Sb–P–Te–S glass (8 at.% Sb, 27 at.% P, 43 at.% Te and 22 at.% S); ML-r2SCAN+rVV10 (remark: a learned potential made the glass); Young's modulus: 19 GPa